Estimates, from a fitted model

ML-estimated formation enthalpy [eV/atom]:
Pd2Yb2O7, -1.94
Pt3Sn7, -0.48
Ta0.9Ti0.1Ge0.996, -0.39
monoclinic Tl2Ge4O9 (C2/m, no. 12), -1.70
Zn2Si3S8, -0.89
Rb2HfS3 (C2/c), -1.70
Mo0.03W2.97O8, -2.12
Bi2Te2CrO10, -1.43